Output of a DFT surrogate for known or invented materials (not calculations):

Compound  Symmetry  Method  Result
Co₃Ge₈La₂Sc₃  I4/mmm  ML-DFT-r2SCAN  predicted energy band gap 0.00 eV
O₆Tm₂W  C2/c  ML-DFT-r2SCAN  isotopically pure average lattice thermal conductivity at 300 K (r2SCAN, BTE) 3.4 W/m·K